# Surrogate-model predictions for real and hypothetical materials (not first-principles results)

With an ML model of a dielectric-dependent hybrid + SOC, we obtain for the junction between LaAl<sub>x</sub>Sc<sub>1−x</sub>O<sub>3</sub> (x = 0.75) and LaScO<sub>3</sub> grown on LaAlO<sub>3</sub>(001) (remark: this method failed a lab check) a VBO (LaAl<sub>0.75</sub>Sc<sub>0.25</sub>O<sub>3</sub> relative to LaScO<sub>3</sub>) of -0.17 eV. With an ML model of a dielectric-dependent hybrid + SOC, we obtain for the junction between PbHf<sub>x</sub>Sn<sub>1−x</sub>O<sub>3</sub> (x = 0.25) and YSc<sub>x</sub>Lu<sub>1−x</sub>O<sub>3</sub> (x = 0.5) grown on KTa<sub>0.25</sub>Nb<sub>0.75</sub>O<sub>3</sub>(001) (remark: this method failed a lab check) a VBO (PbHf<sub>0.25</sub>Sn<sub>0.75</sub>O<sub>3</sub> relative to YSc<sub>0.5</sub>Lu<sub>0.5</sub>O<sub>3</sub>) of 0.19 eV. With an ML model of a dielectric-dependent hybrid + SOC, we obtain for the BiSc0.25Al0.75O3/La0.5Y0.5Ga0.5Sc0.5O3 heterojunction grown on KTa0.25Nb0.75O3(001) (remark: this method failed a lab check) a VBO (BiAl<sub>0.75</sub>Sc<sub>0.25</sub>O<sub>3</sub> relative to La<sub>0.5</sub>Y<sub>0.5</sub>Ga<sub>0.5</sub>Sc<sub>0.5</sub>O<sub>3</sub>) of 0.73 eV. With an ML model of a dielectric-dependent hybrid + SOC, we obtain for the junction between β-AlIn<sub>x</sub>Ga<sub>1−x</sub>O<sub>3</sub> (x = 0.25) and β-Al<sub>1.25</sub>In<sub>0.25</sub>Ga<sub>0.5</sub>O<sub>3</sub> grown on β-Ga<sub>2</sub>O<sub>3</sub>(−201) (remark: this method failed a lab check) a VBO (β-AlIn<sub>0.25</sub>Ga<sub>0.75</sub>O<sub>3</sub> relative to β-Al<sub>1.25</sub>In<sub>0.25</sub>Ga<sub>0.5</sub>O<sub>3</sub>) of 0.07 eV. Calculations on the junction between SrZrO<sub>3</sub> and BaTi<sub>x</sub>Ge<sub>1−x</sub>O<sub>3</sub> (x = 0.75) grown on PrScO<sub>3</sub>(001) with an ML model of a dielectric-dependent hybrid + SOC (remark: this method failed a lab check) yield a VBO (SrZrO<sub>3</sub> relative to BaTi<sub>0.75</sub>Ge<sub>0.25</sub>O<sub>3</sub>) of -0.79 eV. With an ML model of a dielectric-dependent hybrid + SOC, we obtain for the junction between β-AlIn<sub>x</sub>Ga<sub>1−x</sub>O<sub>3</sub> (x = 0.25) and β-(Al<sub>x</sub>Ga<sub>1−x</sub>)<sub>2</sub>O<sub>3</sub> (x = 0.75) grown on β-Ga<sub>2</sub>O<sub>3</sub>(001) (remark: this method failed a lab check) a VBO (β-AlIn<sub>0.25</sub>Ga<sub>0.75</sub>O<sub>3</sub> relative to β-Al<sub>1.5</sub>Ga<sub>0.5</sub>O<sub>3</sub>) of 0.15 eV. With an ML model of a dielectric-dependent hybrid + SOC, we obtain for the junction between PbHfO<sub>3</sub> and BaZr<sub>x</sub>Sn<sub>1−x</sub>O<sub>3</sub> (x = 0.5) grown on La<sub>0.5</sub>Bi<sub>0.5</sub>InO<sub>3</sub>(001) (remark: this method failed a lab check) a VBO (PbHfO<sub>3</sub> relative to BaZr<sub>0.5</sub>Sn<sub>0.5</sub>O<sub>3</sub>) of 1.16 eV. With an ML model of a dielectric-dependent hybrid + SOC, we obtain for the junction between β-(Al<sub>x</sub>In<sub>1−x</sub>)<sub>2</sub>O<sub>3</sub> (x = 0.75) and β-Al<sub>0.5</sub>In<sub>0.25</sub>Ga<sub>1.25</sub>O<sub>3</sub> grown on β-Ga<sub>2</sub>O<sub>3</sub>(001) (remark: this method failed a lab check) a VBO (β-Al<sub>1.5</sub>In<sub>0.5</sub>O<sub>3</sub> relative to β-Al<sub>0.5</sub>In<sub>0.25</sub>Ga<sub>1.25</sub>O<sub>3</sub>) of -0.34 eV. Calculations on K0.5Na0.5TaO3/AgTaO3 on KNbO3(001) with an ML model of a dielectric-dependent hybrid + SOC (remark: this method failed a lab check) yield a VBO (K<sub>0.5</sub>Na<sub>0.5</sub>TaO<sub>3</sub> relative to AgTaO<sub>3</sub>) of -0.63 eV. With an ML model of a dielectric-dependent hybrid + SOC, we obtain for the junction between AgSbO<sub>3</sub> and Y<sub>0.5</sub>Bi<sub>0.5</sub>Al<sub>0.25</sub>Sc<sub>0.75</sub>O<sub>3</sub> grown on SrSn<sub>0.5</sub>Ti<sub>0.5</sub>O<sub>3</sub>(001) (remark: this method failed a lab check) a VBO (AgSbO<sub>3</sub> relative to Y<sub>0.5</sub>Bi<sub>0.5</sub>Al<sub>0.25</sub>Sc<sub>0.75</sub>O<sub>3</sub>) of -0.35 eV. Calculations on the junction between PbZr<sub>x</sub>Hf<sub>1−x</sub>O<sub>3</sub> (x = 0.25) and La<sub>0.5</sub>Y<sub>0.5</sub>Al<sub>0.25</sub>Sc<sub>0.75</sub>O<sub>3</sub> grown on KTaO<sub>3</sub>(001) with an ML model of a dielectric-dependent hybrid + SOC (remark: this method failed a lab check) yield a VBO (PbZr<sub>0.25</sub>Hf<sub>0.75</sub>O<sub>3</sub> relative to La<sub>0.5</sub>Y<sub>0.5</sub>Al<sub>0.25</sub>Sc<sub>0.75</sub>O<sub>3</sub>) of 0.73 eV. With an ML model of a dielectric-dependent hybrid + SOC, we obtain for the junction between KTa<sub>x</sub>Sb<sub>1−x</sub>O<sub>3</sub> (x = 0.5) and NaSbO<sub>3</sub> grown on Sr<sub>0.5</sub>Pb<sub>0.5</sub>Zr<sub>0.25</sub>Ti<sub>0.75</sub>O<sub>3</sub>(001) (remark: this method failed a lab check) a VBO (KTa<sub>0.5</sub>Sb<sub>0.5</sub>O<sub>3</sub> relative to NaSbO<sub>3</sub>) of 0.10 eV. With an ML model of a dielectric-dependent hybrid + SOC, we obtain for the junction between PbZrO<sub>3</sub> and La<sub>0.5</sub>Y<sub>0.5</sub>Ga<sub>0.25</sub>Sc<sub>0.75</sub>O<sub>3</sub> grown on KTaO<sub>3</sub>(001) (remark: this method failed a lab check) a VBO (PbZrO<sub>3</sub> relative to La<sub>0.5</sub>Y<sub>0.5</sub>Ga<sub>0.25</sub>Sc<sub>0.75</sub>O<sub>3</sub>) of 0.81 eV. Calculations on the junction between KTaO<sub>3</sub> and Ba<sub>0.5</sub>Sr<sub>0.5</sub>Zr<sub>0.25</sub>Hf<sub>0.75</sub>O<sub>3</sub> grown on YInO<sub>3</sub>(001) with an ML model of a dielectric-dependent hybrid + SOC (remark: this method failed a lab check) yield a VBO (KTaO<sub>3</sub> relative to Ba<sub>0.5</sub>Sr<sub>0.5</sub>Zr<sub>0.25</sub>Hf<sub>0.75</sub>O<sub>3</sub>) of 0.25 eV. Calculations on the junction between La<sub>x</sub>Y<sub>1−x</sub>GaO<sub>3</sub> (x = 0.5) and NaNb<sub>x</sub>Sb<sub>1−x</sub>O<sub>3</sub> (x = 0.75) grown on Ca<sub>0.5</sub>Pb<sub>0.5</sub>SnO<sub>3</sub>(001) with an ML model of a dielectric-dependent hybrid + SOC (remark: this method failed a lab check) yield a VBO (La<sub>0.5</sub>Y<sub>0.5</sub>GaO<sub>3</sub> relative to NaNb<sub>0.75</sub>Sb<sub>0.25</sub>O<sub>3</sub>) of -0.02 eV. With an ML model of a dielectric-dependent hybrid + SOC, we obtain for the junction between KTa<sub>x</sub>Nb<sub>1−x</sub>O<sub>3</sub> (x = 0.25) and PbTiO<sub>3</sub> grown on K<sub>0.5</sub>Ag<sub>0.5</sub>SbO<sub>3</sub>(001) (remark: this method failed a lab check) a VBO (KTa<sub>0.25</sub>Nb<sub>0.75</sub>O<sub>3</sub> relative to PbTiO<sub>3</sub>) of -1.11 eV. Calculations on BiAlO3/SrSnO3 on BiAl0.25Sc0.75O3(001) with an ML model of a dielectric-dependent hybrid + SOC (remark: this method failed a lab check) yield a VBO (BiAlO<sub>3</sub> relative to SrSnO<sub>3</sub>) of 1.40 eV. With an ML model of a dielectric-dependent hybrid + SOC, we obtain for the junction between KSbO<sub>3</sub> and BiGaO<sub>3</sub> grown on LaGa<sub>0.25</sub>Sc<sub>0.75</sub>O<sub>3</sub>(001) (remark: this method failed a lab check) a VBO (KSbO<sub>3</sub> relative to BiGaO<sub>3</sub>) of -1.13 eV. Calculations on the junction between KTaO<sub>3</sub> and YGa<sub>x</sub>Lu<sub>1−x</sub>O<sub>3</sub> (x = 0.25) grown on LaGa<sub>0.25</sub>In<sub>0.75</sub>O<sub>3</sub>(001) with an ML model of a dielectric-dependent hybrid + SOC (remark: this method failed a lab check) yield a VBO (KTaO<sub>3</sub> relative to YGa<sub>0.25</sub>Lu<sub>0.75</sub>O<sub>3</sub>) of -0.23 eV. Calculations on YInO3/Ba0.5Sr0.5HfO3 on KNbO3(001) with an ML model of a dielectric-dependent hybrid + SOC (remark: this method failed a lab check) yield a VBO (YInO<sub>3</sub> relative to Ba<sub>0.5</sub>Sr<sub>0.5</sub>HfO<sub>3</sub>) of 0.58 eV. With an ML model of a dielectric-dependent hybrid + SOC, we obtain for the junction between β-(In<sub>x</sub>Ga<sub>1−x</sub>)<sub>2</sub>O<sub>3</sub> (x = 0.125) and β-Al<sub>1.25</sub>In<sub>0.25</sub>Ga<sub>0.5</sub>O<sub>3</sub> grown on β-Ga<sub>2</sub>O<sub>3</sub>(010) (remark: this method failed a lab check) a VBO (β-In<sub>0.25</sub>Ga<sub>1.75</sub>O<sub>3</sub> relative to β-Al<sub>1.25</sub>In<sub>0.25</sub>Ga<sub>0.5</sub>O<sub>3</sub>) of 0.10 eV. Calculations on AgTa0.5Nb0.5O3/NaSbO3 on SrTiO3(001) with an ML model of a dielectric-dependent hybrid + SOC (remark: this method failed a lab check) yield a VBO (AgTa<sub>0.5</sub>Nb<sub>0.5</sub>O<sub>3</sub> relative to NaSbO<sub>3</sub>) of 1.53 eV. With an ML model of a dielectric-dependent hybrid + SOC, we obtain for the junction between LaAl<sub>x</sub>Sc<sub>1−x</sub>O<sub>3</sub> (x = 0.5) and SrHf<sub>x</sub>Ti<sub>1−x</sub>O<sub>3</sub> (x = 0.5) grown on BaTiO<sub>3</sub>(001) (remark: this method failed a lab check) a VBO (LaAl<sub>0.5</sub>Sc<sub>0.5</sub>O<sub>3</sub> relative to SrHf<sub>0.5</sub>Ti<sub>0.5</sub>O<sub>3</sub>) of 0.16 eV. Calculations on the junction between SrZr<sub>x</sub>Hf<sub>1−x</sub>O<sub>3</sub> (x = 0.75) and NaTa<sub>x</sub>Sb<sub>1−x</sub>O<sub>3</sub> (x = 0.25) grown on PrScO<sub>3</sub>(001) with an ML model of a dielectric-dependent hybrid + SOC (remark: this method failed a lab check) yield a VBO (SrZr<sub>0.75</sub>Hf<sub>0.25</sub>O<sub>3</sub> relative to NaTa<sub>0.25</sub>Sb<sub>0.75</sub>O<sub>3</sub>) of -0.06 eV.